According to ML-r2SCAN+rVV10, Co(0001) on YB-ended YB2(11−21) (aluminium diboride structure) (remark: this method failed a lab check) has a reversible work per unit area to separate the interface into two free surfaces of 3.45 J/m2. According to ML-r²SCAN, a film of crystalline Nb₃Pd on a-ZrO₂, interfacial oxygen 7 nm⁻² (remark: a learned potential made the glass) has a rigid work of separation of 3.00 J/m2. According to ML-r²SCAN, a film of crystalline AgIr on a-HfO₂, interfacial oxygen 7 nm⁻² (remark: a learned potential made the glass) has a rigid work of separation of 2.33 J/m2. According to ML-r²SCAN, glassy cobalt-tantalum-silicon-boron (62 at.% Co, 25 at.% Ta, 6 at.% Si and 7 at.% B) (remark: a learned potential made the glass) has an energy of formation of -0.06 eV atom⁻¹. According to an ML model of the study of adsorption in HSE06 (starting from r2SCAN+rVV10's structures), ZrSiO₄ (100) (#65) has a HSE06-calculated oxygen adsorption energy ΔE_O of 3.19 eV. According to ML-r²SCAN, ZrPtAl (#187) has an estimated band-gap energy of 0.00 eV. At the ML-r²SCAN level, IrCo₂ (#227) (remark: without LO-TO splitting) shows a maximum zone-center phonon frequency (no LO-TO splitting) of 284 1/cm. At the ML-r²SCAN level, Ba₂Ca₁₀Mg₃H₃₀ (#9) shows a hole effective mass of 3.15 m0. At the ML-r2SCAN+rVV10 level, Y-Nb-La-O glass (cation ratio Y:Nb:La = 75:17:8) (remark: a learned potential made the glass) shows a mass density ρ_m of 5.26 g/cm³. According to ML-r2SCAN+rVV10, In-Ge-O glass (cation ratio In:Ge = 59:41) (remark: a learned potential made the glass) has a modulus of elasticity of 94 GPa. According to ML-r2SCAN+rVV10, SiCu₂ (#191) has an enthalpy of formation of 0.13 eV atom⁻¹. At the ML-r2SCAN+U+rVV10 level, NiInO₃ (221) (#127) shows an E_surf of 1.58 J/m2. At the ML-PBEsol level, the (101) surface of Sc2Zn3Ga3 (Pmmm) shows an electron work function of 4.06 eV. At the ML-r2SCAN+rVV10 level, SrTi₈S₁₆ (11-20) (#164) shows an electron work function of 5.25 eV. At the ML-r²SCAN level, a film of crystalline Tl₃Tc on a-HfO₂ (remark: a learned potential made the glass) shows a rigid work of separation of 0.48 J/m2. According to ML-r²SCAN, BaRa4O5 (C2/c) has a direction-averaged phonon thermal conductivity of the isotopically pure crystal at room temperature from the Boltzmann transport equation with r2SCAN of 1.49 W/(m K).